ML estimates (not calculations)

At the ML-r2SCAN level, AlLaO4(021) surface [C2/c] shows an ionization energy of 5.63 eV. At the ML-r2SCAN+rVV10 level, ordered RbInTe1.5Se0.5(100) surface [Fmm2] shows an ionization energy of 5.24 eV. At the ML-r2SCAN level, La2BaO4(100) surface [Cmce] shows an ionization energy of 4.27 eV. At the ML-r2SCAN level, copper germanate(11-23) surface [R-3] shows an ionization energy of 6.57 eV. According to ML-r2SCAN, Hg4Ca2Cl9F3(-111) surface [P-1] has an ionization energy of 7.59 eV. According to ML-r2SCAN, BeZnMgO3(0001) surface [P6322] has an ionization energy of 5.72 eV. According to ML-r2SCAN, ordered Ba0.75Ca0.25Al2O4(010) surface [Pba2] has an ionization energy of 5.17 eV. According to ML-r2SCAN, the (010) surface of Ca(O2)3 [C2/c] has an ionization energy of 5.72 eV. According to ML-r2SCAN, Se2CdTeO6(100) surface [C2/c] has an ionization energy of 6.52 eV. According to ML-r2SCAN+rVV10, the (01-1) surface of ZnHPO4·H2O [P-1] has an ionization energy of 7.53 eV. At the ML-r2SCAN level, BeBa2F6(0001) surface [P-3m1] shows an ionization energy of 7.75 eV. At the ML-r2SCAN+rVV10 level, Ca5As2Te2(100) surface [Cmce] shows an ionization energy of 4.67 eV. According to ML-r2SCAN, the (201) surface of Ca2Sn3Ge3P14 [Pbam] has an ionization energy of 4.70 eV. At the ML-r2SCAN level, the (010) surface of ZnAl2SiN4 [Pc] shows an ionization energy of 5.49 eV. At the ML-r2SCAN level, Al2Ca3N4(100) surface [C2/c] shows an ionization energy of 2.13 eV. At the ML-r2SCAN+rVV10 level, the (10-11) surface of BaTe [P63mc] shows an ionization energy of 4.38 eV. According to ML-r2SCAN, RaTe2O3(010) surface [Pnma] has an ionization energy of 4.98 eV. At the ML-r2SCAN+U level, the (100) surface of PbO [Fm-3m] shows an ionization energy of 4.36 eV. At the ML-r2SCAN level, HfSr3O5(10-1) surface [P2/c] shows an ionization energy of 3.99 eV. According to ML-r2SCAN, KAsSe2(001) surface [P21/c] has an ionization energy of 4.79 eV. At the ML-r2SCAN level, LuSr2PO6(311) surface [Fm-3m] shows an ionization energy of 4.61 eV. At the ML-r2SCAN level, cesium superoxide(110) surface [Pnnm] shows an ionization energy of 3.22 eV. At the ML-r2SCAN level, olivine-type TmNaGeO4(100) surface (remark: 4f levels left out) shows an ionization energy of 4.98 eV. At the ML-r2SCAN+rVV10 level, the (001) surface of Ba2CePaS6 [P21/c] shows an ionization energy of 3.13 eV.